Estimates, from a fitted model

For each compound: ML-estimated incompressibility [GPa]; ML-estimated polycrystalline Young's modulus [GPa]; ML-estimated linear thermal expansion coefficient [10⁻⁶/K]; ML-estimated total thermal conductivity [W/mK]; ML-estimated T_m [K]
N₅H₉: 11.4 17.0 35 3.82 250
V₀.₇₇Mo₀.₂₃: 187 123 8 34.9 2000
V₃Ni₀.₉₅Ir₀.₀₅: 204 242 9 10.7 1700
Bi₀.₇₈Sb₀.₂₂: 34.4 40.1 13 6.4 590
CeMgSi: 60 98 13 3.37 1600
FeGeF₆: 25.9 56 21 2.63 870
Fe0.92Ni4Sb7.83Sn4.17: 86 113 14 13.4 960
CeCu₂In₂: 76 84 16 18.2 1200